Output of a DFT surrogate for materials that may not exist (not calculations)

[ML-r²SCAN with HSE06's shift] amorphous Ge14Sb50Se36 (remark: a learned potential made the glass; this method failed a lab check): predicted Tauc gap energy ET = 0.46 eV
[ML-r²SCAN with HSE06's shift] amorphous Si0.94La0.06O1.532N0.292 (remark: a learned potential made the glass; this method failed a lab check): predicted Tauc gap energy ET = 5.78 eV
[ML-r²SCAN with HSE06's shift] amorphous Zr23As13Te26Se38 (remark: a learned potential made the glass; this method failed a lab check): predicted Tauc gap energy ET = 1.21 eV
[ML-r²SCAN with HSE06's shift] amorphous 90.7TiO2·5.5Nb2O5·3.8La2O3 (remark: a learned potential made the glass; this method failed a lab check): predicted Tauc gap energy ET = 4.05 eV
[ML-r²SCAN with HSE06's shift] amorphous La0.66Ba0.2Zr0.14O1.201N0.179 (remark: a learned potential made the glass; this method failed a lab check): predicted Tauc gap energy ET = 3.28 eV
[ML-r²SCAN with HSE06's shift] amorphous 59CaO·25.4ZrO2·11.6La2O3·4Ta2O5 (remark: a learned potential made the glass; this method failed a lab check): predicted Tauc gap energy ET = 5.08 eV
[ML-r²SCAN with HSE06's shift] amorphous 49.3Al2O3·50.7SrO (remark: a learned potential made the glass; this method failed a lab check): predicted Tauc gap energy ET = 5.20 eV
[ML-r²SCAN with HSE06's shift] amorphous Si0.89Ca0.11O1.422N0.312 (remark: a learned potential made the glass; this method failed a lab check): predicted Tauc gap energy ET = 5.87 eV
[ML-r²SCAN with HSE06's shift] amorphous 33.1Bi2O3·28.2Nb2O5·38.7TiO2 (remark: a learned potential made the glass; this method failed a lab check): predicted Tauc gap energy ET = 3.77 eV
[ML-r²SCAN with HSE06's shift] amorphous Al66Si21Mg13 oxide (remark: a learned potential made the glass; this method failed a lab check): predicted Tauc gap energy ET = 5.66 eV
[ML-r²SCAN with HSE06's shift] amorphous 74.5SiO2·19.1ZrO2·6.4Nb2O5 (remark: a learned potential made the glass; this method failed a lab check): predicted Tauc gap energy ET = 5.00 eV
[ML-r²SCAN with HSE06's shift] amorphous W41B41Hf18 oxide (remark: a learned potential made the glass; this method failed a lab check): predicted Tauc gap energy ET = 4.35 eV
[ML-r²SCAN with HSE06's shift] amorphous 62SnO2·21WO3·17HfO2 (remark: a learned potential made the glass; this method failed a lab check): predicted Tauc gap energy ET = 3.57 eV
[ML-r²SCAN with HSE06's shift] amorphous Zr60La23Ta17 oxide (remark: a learned potential made the glass; this method failed a lab check): predicted Tauc gap energy ET = 5.05 eV
[ML-r²SCAN with HSE06's shift] amorphous 56.1SiO2·18B2O3·13.7Al2O3·12.2La2O3 (remark: a learned potential made the glass; this method failed a lab check): predicted Tauc gap energy ET = 6.64 eV
[ML-r²SCAN with HSE06's shift] amorphous Y34Si8Se58 (remark: a learned potential made the glass; this method failed a lab check): predicted Tauc gap energy ET = 2.65 eV
[ML-r²SCAN with HSE06's shift] amorphous Cd16Se52Te32 (remark: a learned potential made the glass; this method failed a lab check): predicted Tauc gap energy ET = 0.83 eV
[ML-r²SCAN with HSE06's shift] amorphous Al0.46B0.3Si0.24O0.711N0.606 (remark: a learned potential made the glass; this method failed a lab check): predicted Tauc gap energy ET = 5.04 eV
[ML-r²SCAN with HSE06's shift] amorphous La49Ta33Si18 oxide (remark: a learned potential made the glass; this method failed a lab check): predicted Tauc gap energy ET = 5.24 eV
[ML-r²SCAN with HSE06's shift] amorphous Co50Ti50 oxide (remark: a learned potential made the glass; this method failed a lab check): predicted Tauc gap energy ET = 3.88 eV
[ML-r²SCAN with HSE06's shift] amorphous 67Y2O3·33B2O3 (remark: a learned potential made the glass; this method failed a lab check): predicted Tauc gap energy ET = 5.85 eV
[ML-r²SCAN with HSE06's shift] amorphous Al0.71Si0.29O1.097N0.366 (remark: a learned potential made the glass; this method failed a lab check): predicted Tauc gap energy ET = 5.20 eV
[ML-r²SCAN with HSE06's shift] amorphous Sr32Nb11S57 (remark: a learned potential made the glass; this method failed a lab check): predicted Tauc gap energy ET = 2.71 eV
[ML-r²SCAN with HSE06's shift] amorphous 59.8In2O3·18.7La2O3·21.4HfO2 (remark: a learned potential made the glass; this method failed a lab check): predicted Tauc gap energy ET = 2.99 eV